Machine-learning estimates, not calculations

boron arsenide (110) (F$\bar{4}$3m) with a copper dialuminide (110) (I4/mcm) overlayer / estimated r2SCAN+rVV10 (remark: this method failed a lab check: work of separation) / interfacial work of separation 1.53 J/m^2
silicon carbide (100) (F$\bar{4}$3m) with a niobium phosphide (001) (I4$_1$md) overlayer / estimated r2SCAN+rVV10 (remark: this method failed a lab check: work of separation) / interfacial work of separation 5.33 J/m^2